Surrogate-model predictions for possibly hypothetical materials (not calculations).

When the a-HfO$_{2}$/Be$_{3}$Hf interface, with 7 interfacial O atoms per nm² is calculated with ML-r2SCAN (remark: a learned potential made the glass; this method failed a lab check), the effective work function is 3.59 eV. We ran ML-r2SCAN on the a-SiO$_{2}$/crystalline Nb$_{3}$Mo interface (remark: a learned potential made the glass; this method failed a lab check) and found that its effective work function is 4.00 eV.